Surrogate-model predictions for real and hypothetical materials (not first-principles results).

Compound & Functional & Remark & Density [g/cm³] \\
\hline
a-Al$_{2}$O$_{3}$-P$_{2}$O$_{5}$ (molar ratio 96:4) & ML-r2SCAN+rVV10 & a learned potential made the glass & 3.13 \\